# Learned estimates of DFT results for materials that may not exist

ML-hybrid DFT (HSE06) run on KNa2SrCuP2 (No. 11) finished: ε_inf = 6.23
ML-DFT (r2SCAN) run on amorphous Te61Y25Al14 oxide (remark: a learned potential made the glass) finished: static dielectric constant ε0 = 15.9
ML-DFT (r2SCAN) run on YPtAsO6 (No. 163) finished: average electron effective mass = 2.9 m_e
an ML model of a dielectric-dependent hybrid + spin-orbit coupling run on β-(Al0.25Ga0.75)2O3/β-Al0.25In0.25Ga1.5O3 heterostructure on β-AlIn0.25Ga0.75O3(−201) (remark: this method failed a lab check) finished: valence band lineup (β-Al0.5Ga1.5O3 measured from β-Al0.25In0.25Ga1.5O3) = -0.16 eV